Approximate values from a learned model for possibly hypothetical materials.

compound & symmetry & method & result \\
\hline
CuZrNiIn & F-43m & ML-r2SCAN meta-GGA & E$_{f}$ -0.36 eV per atom \\
triclinic Mn$_{2}$RuIr$_{6}$ & P$\bar{1}$, No. 2 & ML-r2SCAN meta-GGA & shear modulus of elasticity 163 GPa \\